# Estimates from a network trained on simulations for possibly hypothetical materials

Calculations on AlGaN2 (10-10) with a TaS2 overlayer with ML-r2SCAN yield an interfacial energy of 1.40 J/m².

With ML-r2SCAN, we obtain for the Cu2Li2O3 (112) surface (I41/amd, tetragonal) an E_surf of 1.00 J/m².

Calculations on the H_i defect in zinc metagermanate (ZnGeO3) (R-3, rhombohedral) with ML-r²SCAN with HSE06 band edges (remark: further charges may be stable) yield a (+1/0) CTL above the VBM of 4.35 eV.

With ML-r2SCAN, we obtain for Au2IrLa4 (C2/m, monoclinic) a room-temperature resistivity of 95 μΩ·cm.

Calculations on Cd3K2Cs2O5 (C2/m, monoclinic) with ML-r2SCAN yield a G of 15.3 GPa.

With ML-r²SCAN+rVV10, we obtain for AgMg(110) on LiF(110) (rock salt structure) (remark: this method failed a lab check) a work of interfacial separation per unit area of 0.57 J/m².

With ML-DD-r²SCANH with spin-orbit coupling, we obtain for Ca(SbF6)2 (P-4m2) a predicted energy gap of 11.13 eV.

With ML-r2SCAN, we obtain for a dilute Sr solute in platinum (Pt) (Fm-3m, cubic) a solution enthalpy referenced to the pure solute element of -0.43 eV.

With ML-r²SCAN with HSE06's shift, we obtain for a-Zr–Ta–La–O (18.9 at.% Zr, 7.6 at.% Ta, 6.6 at.% La and 66.8 at.% O) (remark: a learned potential made the glass; this method failed a lab check) a predicted Tauc band gap of 5.01 eV.

With ML-r2SCAN, we obtain for YRh4Ga2 (Pnma) a G of 58 GPa.

Calculations on MgIn2(BO3)2 (P3) with ML-r2SCAN yield a compression modulus of 92 GPa.

Calculations on 1L-HfSe2 contacted by ZrSiS with ML-r²SCAN+rVV10 with HSE06 band edges (remark: this method failed a lab check) yield a Schottky barrier height for electrons of 0.28 eV.

With ML-r²SCAN with HSE06 band edges, we obtain for AlGaN2 (000-1) with a TaCo2Ga overlayer (remark: this method failed a lab check) a Schottky barrier height for electrons of 1.77 eV.

With ML-r²SCAN with HSE06 band edges, we obtain for C on P's site in InP (P63mc) (in the growth that favours it most) (remark: further charges may be stable) a defect formation energy with E_F halfway between the VBM and CBM of 2.35 eV.

Calculations on the Ge_As defect in Al2ZnAs2Te (Cmc21, orthorhombic) with ML-DD-RSH-CAM (remark: further charges may be stable) yield a (0/-1) CTL above the VBM of 0.54 eV.

Calculations on the ReIn2MnN4 (010) surface (P21/c, monoclinic) with ML-r2SCAN yield an E_surf of 0.71 J/m².

Calculations on the junction between In0.375Ga0.625As0.8125Sb0.1875 and InxAl1−xP (x = 0.6875) on GaAs0.8125P0.1875(001) with ML-HSE06+SOC (remark: this method failed a lab check) yield a conduction band discontinuity ΔE_c (positive if higher in the second layer) of 0.51 eV.

Calculations on the Bi_Sr defect in Bi2SrB4O10 (P21/c, monoclinic) (at the allowed chemical potentials that minimize its formation energy) with ML-r²SCAN with HSE06 band edges (remark: further charges may be stable) yield a defect formation energy with E_F halfway between the VBM and CBM of 0.22 eV.

With ML-r²SCAN+rVV10, we obtain for 1L-MoSSe (S side down) contacted by CoSi2 (110) an unrelaxed work of separation W_sep of 0.80 J/m².

With ML-r²SCAN+rVV10, we obtain for a dilute Nb solute in tellurium (Te) (R-3m, rhombohedral) a solution enthalpy referenced to the pure solute element of -0.21 eV.

With ML-r²SCAN+U and HSE06, we obtain for Cr3Ta3Ca4Ba2O18 (P-1, triclinic) a static k value of 24.5.

Calculations on a-GaAsTeSe (atomic ratio Ga:As:Te:Se = 7:48:9:36) with ML-r²SCAN+D3 (remark: a learned potential made the glass) yield a formation energy of -0.05 eV per atom.

Calculations on the Cu2CaSc (111) surface (Fm-3m, cubic) with ML-r2SCAN yield an E_surf of 0.96 J/m².

With ML-GW (G0W0 from r²SCAN), we obtain for MnTi2O6 (C2/m) a predicted energy gap of 2.58 eV.

Calculations on a film of Ta (110) on GaPO4 (01−12) (berlinite structure) with ML-r²SCAN+rVV10 with HSE06 band edges yield a Schottky barrier height for electrons of 2.31 eV.

Calculations on 1L-PbI2 contacted by Ti2CCl2 with ML-r²SCAN+rVV10 yield an unrelaxed work of separation W_sep of 0.19 J/m².

Calculations on LiAsF6·H2O (Imma, orthorhombic) with ML-r2SCAN yield an electron band mass of 0.92 m0.

With ML-r²SCAN+U, we obtain for CaMg21CuNi17O40 (I4/mmm) a predicted energy gap of 1.16 eV.

Calculations on the FeZrO3 (010) surface (Cc, monoclinic) with ML-r²SCAN+U yield an ionisation energy of 4.56 eV.

Calculations on the Co25Ti4 (100) surface (I-43m, cubic) with ML-r2SCAN yield a ΔE_H2O* (r2SCAN) of -0.89 eV.

Calculations on In4Pt2Pd5 (C2/m, monoclinic) with ML-r2SCAN yield a bare plasma frequency ω_pl of 5.09 eV.

Calculations on the (110) facet of trihafnium tetranitride (Hf3N4) (I-43d, cubic) with ML-r2SCAN yield an E_surf of 2.32 J/m².